formula; space group; case; functional; γ_surf [J/m^2]
SrTiO2; P4/nmm; (108) facet; ML-DFT (r2SCAN); 0.92
CdP2; P43212; (103) surface; ML-DFT (r2SCAN); 0.73
CaS3O8; P42/m; (101) facet; ML-r2SCAN+rVV10; 0.32
LiCa3Al6V2Zn3Ga12; P4/mmm; (112) facet; ML-DFT (PBEsol); 1.04
C15H12Br2N2; P-1; (010) surface; ML-DFT (r2SCAN); 0.03
CaLaIn2; Fm-3m; (211) surface; ML-DFT (r2SCAN); 0.83
LaYO3; Pnma; (100) surface; ML-DFT (r2SCAN); 1.13
AgZnAl; C2/m; (001) surface; ML-DFT (r2SCAN); 0.79
diiron silicide; Pnma; (101) facet; ML-DFT (r2SCAN); 2.01
Ag2Cd2ThSiO4(VO4)2; C2/c; (110) surface; ML-DFT (r2SCAN); 0.68
HoRuSc3; Pm-3m; (110) facet; ML-DFT (PBEsol); 1.24
TiW5Ru3Sn; P4/nmm; (101) facet; ML-DFT (r2SCAN); 2.57
Zr5U; C2/m; (101) facet; ML-DFT (r2SCAN); 1.66
SrLa2MnO6; C2; (30-1) facet; ML-DFT (r2SCAN); 1.07
MnMgP4; Cc; (001) surface; ML-DFT (r2SCAN); 0.95
Ga6GeTe10; C2; (310) surface; ML-r2SCAN+rVV10; 0.41